Estimates for ideal, clean interfaces

When Ta2Si(101) [I4/mcm] deposited on AlB2(10-11) [P6/mmm] is calculated with surrogate r2SCAN+rVV10, the work of separation W_sep is 3.6 J m⁻².

When LiC(101) [Immm] deposited on HgCdTe2(100) [P-4m2] [zincblende (110)] is calculated with surrogate r2SCAN+rVV10, the work of separation W_sep is 0.33 J m⁻².

We ran surrogate r2SCAN+rVV10 on Dy(0001) [P63/mmc] deposited on Cs(100) [Im-3m] and found that its work of separation W_sep is 0.56 J m⁻².

When Cu3TaSe4(100) [P-43m] deposited on Pb2ZrTiO6(110) [I4mm] [perovskite (100)] is calculated with surrogate r2SCAN+rVV10, the work of separation W_sep is 0.9 J m⁻².

We ran surrogate r2SCAN+rVV10 on Pm-3m HfRu(111) on Pm-3m SrHg(110) and found that its work of separation W_sep is 2.41 J m⁻².

We ran surrogate r2SCAN+rVV10 on TiRe(100) [Pm-3m] deposited on Ti(10-10) [P63/mmc] and found that its work of separation W_sep is 6.34 J m⁻².

When TiAl3(101) [I4/mmm] deposited on Bi2Ru2O7(111) [Fd-3m] is calculated with surrogate r2SCAN+rVV10, the work of separation W_sep is 4.11 J m⁻².

When Nb(110) [Im-3m] deposited on Y2SiO5(20-1) [C2/c] is calculated with surrogate r2SCAN+rVV10 (remark: this method failed a lab check: work of separation), the work of separation W_sep is 1.67 J m⁻².

We ran surrogate r2SCAN+rVV10 on LuVO4(100) [I41/amd] deposited on CdS(10-10) [P63mc] and found that its work of separation W_sep is 0.4 J m⁻².

When Pm-3m MgPd(111) on P6/mmm YCu5(10-10) is calculated with surrogate r2SCAN+rVV10, the work of separation W_sep is 2.82 J m⁻².

We ran surrogate r2SCAN+rVV10 on Fm-3m PbS(111) on I41/amd GdVO4(100) and found that its work of separation W_sep is 0.32 J m⁻².

When Zr(0001) on MoSi2(001) (molybdenum disilicide structure) is calculated with surrogate r2SCAN+rVV10 (remark: this method has passed no lab check, and failed one on pairs that react), the work of separation W_sep is 4.22 J m⁻².